Approximate values: calculated results with some random noise added.

The (+/-) thermodynamic transition level above the valence band edge for the N_O-S_O associate in beta-Ga₂O₃, according to approximate PBE0, is 3.6 eV.
Turning to the oxygen interstitial defect at the interface formed by Si₀.₇₅Ge₀.₂₅ on the (001) face of silicon (at a coverage of 1.69 × 10¹⁴ atoms cm⁻²) (remark: the alloy is an ordered stand-in; a nearly equal site gives another shift), the approximate r2SCAN segregation energy from bulk Si₀.₇₅Ge₀.₂₅ amounts to about 0.07 eV.
Modelling the In_Ge-Sn_Ge associate in diamond-cubic Ge (Fd3̄m) with approximate HSE06, one finds that the complex binding energy for Fermi level at the valence band maximum (positive = bound) is about -0.3 eV.
In the case of Bi in place of As at the interface of Al0.25Ga0.75As on GaAs(001) (0.78×10¹⁴ per cm²), the segregation energy from bulk Al₀.₂₅Ga₀.₇₅As from approximate r2SCAN is -0.18 eV.
Within the approximate r2SCAN+rVV10 with HSE06 band edges approximation, the conduction band offset (top layer relative to the bottom layer) for MoTe2 on GeSe takes the value -0.62 eV.
